La2Zn7Sc (P-4m2, #115) was studied in ML-r2SCAN meta-GGA, where its plasma frequency equals 3.69 eV.
AgCuGaF6 (C2/c, #15) was studied in ML-r2SCAN meta-GGA, where its K_0 equals 48.7 GPa.
the Au(Cu) alloy at 800 K was studied in ML-r2SCAN meta-GGA, where its GB segregation free energy equals -0.16 eV.
Ta4NbIn3(110) surface (P4/mmm, #123) was studied in ML-r2SCAN meta-GGA, where its γ_surf equals 1.72 J m⁻².
Within ML-r2SCAN meta-GGA, CaMgTe2 (P-42_1m, #113) is found to have a K_0 of 36.6 GPa.
Within ML-r2SCAN+U, Sr3CoRu2O9 (P-3m1, #164) is found to have a predicted band gap E_g of 0.83 eV.
a-Sr12Sb12S63Te13 was studied in ML-r2SCAN with HSE06's shift (remark: a learned potential made the glass; this method failed a lab check), where its predicted Tauc optical gap equals 1.54 eV.
Within ML-r2SCAN+rVV10, GdSnH7C2S2O12 (P-1, #2) is found to have an average electron effective mass of 15.4 mₑ.
Within ML-r2SCAN+rVV10 and HSE06, C12H16S2 (Pc, #7) is found to have an ε_∞ of 2.92.
LiScP2O7 (P2_1, #4) was studied in ML-HSE06 hybrid DFT, where its ε_∞ equals 2.57.
NbRhPdPt (I-4m2) was studied in ML-r2SCAN meta-GGA, where its predicted band gap E_g equals 0.00 eV.
the GaP0.9375As0.0625/MgSe0.4375S0.5625 heterojunction on a (001) In0.0625Ga0.9375P substrate was studied in ML-HSE06 + SOC (remark: this method failed a lab check), where its band offset VBM(GaAs0.0625P0.9375) − VBM(MgS0.5625Se0.4375) equals 1.48 eV.